Neural-network predictions for real and hypothetical materials (not simulated directly).

BiSb7Te12 (C2/m) by ML-r²SCAN and r²SCAN+rVV10 => ε∞ 31.7
monoclinic Cu4Ni3H12C3Br4N12 (P21/m) by ML-DFT-r2SCAN => electronic part of the relative permittivity at the r²SCAN level 4.08
orthorhombic NaGe3SiS3 (Pban) by ML-DFT-r2SCAN => electronic part of the relative permittivity at the r²SCAN level 7.45
tetragonal Cs2TlCu3O3 (I-4) by ML-HSE06, on the structure from r²SCAN => ε∞ 3.96
Na3Cd(GeO3)(PO4) (P21/m) by ML-DFT-HSE06 => ε∞ 2.62
Mo3Ni(OH)6Cl2 (R-3m) by ML-DFT-HSE06 => ε∞ 3.82
Na2Mo3Se4 (P-1) by ML-r²SCAN and HSE06 => ε∞ 9.0
monoclinic BaWN3 (C2/m) by ML-r²SCANh => ε∞ 6.78
cubic Mg15CdC8 (F-43m) by ML-DFT-r2SCAN => ε∞ 9.4
monoclinic Ca2TeSe5 (Cm) by ML-r²SCAN and r²SCAN+rVV10 => ε∞ 12.4
orthorhombic bismuthyl nitrate (BiO(NO3)) (Aem2) by ML-DFT-r2SCAN => ε∞ 3.93
monoclinic FeZrF6 (C2/c) by ML-DFT-HSE06 => ε∞ 2.14
orthorhombic CaAlO(BO3) (Pccn) by ML-DFT-r2SCAN => ε∞ 2.64
triclinic Li7Zr2O9 (P-1) by ML-DFT-r2SCAN => electronic part of the relative permittivity at the r²SCAN level 3.45
triclinic barium hexafluoroantimonate (BaSb2F12) (P-1) by ML-DFT-HSE06 => ε∞ 2.14
triclinic C8H7N3O3S (P-1) by ML-DFT-r2SCAN => ε∞ 3.13
TlNbB2O6 (Pna21) by ML-DFT-r2SCAN => electronic part of the relative permittivity at the r²SCAN level 3.68
triclinic Mg2Be2Si3As6S (P1) by ML-r²SCANh => ε∞ 8.0
monoclinic HfSn2O6 (C2/c) by ML-DFT-r2SCAN => ε∞ 3.89
MgZnMoO5 (P-1) by ML-DFT-r2SCAN => ε∞ 3.87
monoclinic Co5O8 (C2/m) by ML-DFT-HSE06 => ε∞ 6.97
tetragonal HfOSe (P4/nmm) by ML-DFT-HSE06 => ε∞ 8.4
monoclinic YAgSe2 (C2/m) by ML-DFT-HSE06 => ε∞ 6.93
K2SiS4 (P-1) by ML-HSE06, on the structure from r²SCAN => HSE06 electronic dielectric constant 3.44
tetragonal SrAu2O4 (I41/a) by ML-DFT-r2SCAN => electronic part of the relative permittivity at the r²SCAN level 5.99
hexagonal Bi5V3O15 (P6322) by ML-DFT-HSE06 => ε∞ 4.87
chalcopyrite-ordered Ga2SbAs by ML-r²SCAN and r²SCAN+rVV10 => ε∞ 13.3
triclinic Ba3FeGe4Sb2P4 (P1) by ML-DFT-r2SCAN => ε∞ 14.3
monoclinic lanthanum orthotantalate (LaTaO4) (C2/c) by ML-HSEsol => ε∞ 4.11
monoclinic BeCoF5 (C2/c) by ML-DFT-r2SCAN => ε∞ 2.61
tetragonal K2HgGeSe4 (I-42m) by ML-DFT-r2SCAN => ε∞ 5.69
BaAu2SnSeS3 (P1) by ML-r²SCAN and r²SCAN+rVV10 => ε∞ 6.59